Estimated by a model fitted to DFT

crystal & symmetry & system & theory & result \\
\hline
wurtzite AlN & P63mc & nearest-neighbour configuration of Ag at a site normally held by Al and a vacancy left by a missing N atom & estimated HSE06 & binding energy for Ag_Al(0) + v_N(+2) → Ag_Al–v_N(+2) 2.85 eV \\
4H-SiC & - & substitutional In on the C site and B on the Si sublattice on neighbouring sites & surrogate HSE06 & binding energy (positive if they attract) (B_Si(0) + In_C(+2) → B_Si–In_C(+2)) 2.66 eV \\
monoclinic HfO2 & - & La on the Hf site paired with a missing Hf atom & estimated HSE06 & complex binding energy for total charge 0 1.34 eV \\
2H-WS2 & P63/mmc & Lu at a site normally held by W directly beside the As-on-S substitution & surrogate HSE06 & binding energy (positive if they attract) (between neutral defects) 0.27 eV \\
zinc-blende ZnS & - & complex of N on the S site and Si substituting for S & estimated HSE06 & binding energy of the -3 complex -0.55 eV \\
zinc-blende GaAs & - & F occupying one As site with the H_i defect as its nearest neighbour & ML-predicted HSE06 & reaction energy gain for F_As(0) + H_i(-1) → F_As–H_i(-1) 1.51 eV \\
HfZrO4 & Pc & substitutional Be on the Zr site with the Ga_Hf substitutional defect as its nearest neighbour, an ordered alloy & ML-HSE06 & binding energy with pair and constituents neutral 1.17 eV \\
wurtzite GaN & - & interstitial O paired with interstitial O & ML-estimated HSE06 & fixed-charge binding energy (q = +1) 0.93 eV \\
hexagonal La2O3 & - & C_La-Si_La complex & surrogate HSE06 & energy gain upon C_La(-5) + Si_La(+1) → C_La–Si_La(-4) 1.27 eV \\
bulk 2H-MoS2 & - & Se replacing a S atom beside P in place of one S atom & surrogate HSE06 & complex binding energy, P_S(-1) + Se_S(0) → P_S–Se_S(-1) -0.04 eV \\
β-Si3N4 & P63/m & nearest-neighbour pair of the Si monovacancy and the Ba-on-Si substitution & estimated HSE06 & equilibrium binding energy at the conduction band's bottom -1.35 eV \\
α-Al2O3 & - & one Te atom in place of a host O atom with the F-on-O substitution as its nearest neighbour & ML-HSE06 & binding energy at E_F = the valence band's top -0.85 eV \\
crystalline InGaZnO4, with Ga and Zn ordered in rows & - & nearest-neighbor pair of interstitial sodium and a chromium atom at an interstitial site & surrogate HSE06 & binding energy when E_F lies at the valence band's top -1.04 eV \\
alpha-quartz GeO2 & - & Cu interstitial beside a Mo_Ge substitution & ML-predicted HSE06 & fixed-charge binding energy (q = +2) -0.36 eV \\
silicon-I & - & vanadium at an interstitial site next to P at a substitutional site & estimated DFT-HSE06 & complex binding energy for E$_F$ at midgap (energy cost of separating the pair) -0.22 eV \\
diamond & - & Ge on C's site next to Ti on C's site & ML-estimated HSE06 & pair binding energy for a Fermi level at the valence band's top 0.01 eV \\
bixbyite Y2O3 & - & substitutional Hf on the Y site paired with a single Ga atom replacing Y at nearest-neighbour distance & ML-predicted HSE06 & pair binding energy (Ga_Y(-2) + Hf_Y(0) → Ga_Y–Hf_Y(-2)) 0.41 eV \\
diamond-cubic Ge & Fd-3m & Li_i defect and substitutional As on the Ge site side by side & ML-predicted HSE06 & binding energy (positive if they attract) (between neutral defects) 0.05 eV \\
bixbyite indium(III) oxide & - & complex of vanadium in an interstitial position and a missing In atom & ML-HSE06 & pairing energy (v$_{\mathrm{In}}^{0}$ + vanadium$_{\mathrm{i}}^{2+}$ → (v$_{\mathrm{In}}$–vanadium$_{\mathrm{i}}$)$^{2+}$, positive means attraction) 3.42 eV \\
cuprite Cu2O & - & substitutional Mg on the Cu site immediately neighbouring one F atom in an interstitial position & surrogate HSE06 & binding energy of the pair in charge state 0 1.14 eV \\
zinc-blende CdTe & - & substitutional La on the Cd site immediately neighbouring a single H interstitial & estimated HSE06 & complex binding energy, La_Cd(+1) + H_i(-1) → La_Cd–H_i(0) 0.64 eV \\
B3 AlAs & - & hafnium on the aluminum site paired with a K_i interstitial & ML-HSE06 & neutral complex dissociation energy 0.27 eV \\
zinc-blende SiGe & - & B_Si-Li_i complex, an ordered alloy & ML-estimated HSE06 & binding energy (Fermi level at the conduction band's bottom) 0.36 eV \\
zinc-blende InP & - & substitutional Mg on the In sublattice next to Ta replacing an In atom & ML-estimated HSE06 & association energy for Mg_In(-1) + Ta_In(+2) → Mg_In–Ta_In(+1) 0.55 eV \\
β-Ga2O3 & - & first-neighbour pair formed by Mn substituting for Ga and a single Be atom replacing Ga & ML-estimated HSE06 & binding energy (positive if they attract) (Be_Ga(0) + Mn_Ga(+2) → Be_Ga–Mn_Ga(+2)) 0.28 eV \\
zinc-blende ZnSe & F-43m & Mg_Zn substitutional defect and In substituting for Zn side by side & ML-predicted HSE06 & equilibrium binding energy at the conduction band's bottom 0.05 eV \\
monoclinic ZrO2 & - & one C atom in place of a host O atom adjacent to In occupying one Zr site & ML-estimated HSE06 & defect-pair binding energy for C_O(-2) + In_Zr(-1) → C_O–In_Zr(-3) -0.18 eV \\
h-BN & P63/mmc & complex of a Zn atom occupying a B site and a H atom at an interstitial site & ML-HSE06 & binding energy (positive if they attract) (Zn_B(-1) + H_i(-1) → Zn_B–H_i(-2)) -0.54 eV \\
orthorhombic Si2N2O & - & complex of Ti substituting for Si and a missing Si atom & estimated HSE06 & complex binding energy with E_F at mid-gap 1.15 eV \\
anatase (TiO2) & - & Co_i-Ni_i complex & surrogate HSE06 & fixed-charge binding energy (q = +4) -0.41 eV \\
rock-salt MgO & - & Cu_Mg-F_O pair & ML-predicted HSE06 & neutral binding energy 3.8 eV \\
bulk 2H-WSe2 & - & one Mg atom in place of a host W atom directly beside an empty W lattice site & surrogate HSE06 & complex binding energy, Mg_W(-2) + v_W(-1) → Mg_W–v_W(-3) 0.71 eV \\